ML-r²SCAN+rVV10 gives CuYCaTeSe2 in R-3 a c-axis hole mass m_h,c of 1.7 m_0. ML-r2SCAN gives Pd4Ir4Y13(011) in Cmcm a scalar surface stress ½ Tr f (positive if tensile) of 0.9 N/m. ML-r2SCAN gives ordered CaMnAl0.5In0.5 in I-4 a transverse acoustic velocity of 2.8 km s⁻¹. ML-r²SCAN+rVV10 predicts that HfSeS in P3m1 has a Young's modulus E of 63 GPa. ML-r²SCAN shifted to the HSE06 gap + spin-orbit coupling predicts that HfLa2Cs2Se6 in C2/m has a direct optical absorption onset E_onset at 10 μm⁻¹ of 3.0 eV. ML-r²SCAN+U predicts that GaScNiO4 in R3m has an energy by which FM order is favored over the best competing order of -32 meV per magnetic atom. ML-r2SCAN predicts that Sc8S4Te3 in C2/m has an optical reflectivity R at 650 nm of 50 %. ML-r²SCAN+U shifted to the HSE06 gap gives Na2GdP2O8 in P-1 an optical birefringence at 589 nm of 0.14. ML-HSE06+D3 predicts that GaBiSe3 in Ama2 has a predicted direct band gap of 1.9 eV. ML-r2SCAN gives Mg6BBi in P4/mmm a mean ε2 over 800–2500 nm (interband only, no Drude term) of 39. ML-r2SCAN predicts that SnAu3Y2 in Pmm2 has an rms band velocity at the Fermi level of 6.2 ×10⁵ m/s. ML-r²SCAN+U and HSE06 predicts that B2CuCrO6 in R3 has a magnitude of d_h of 0.4 pC/N.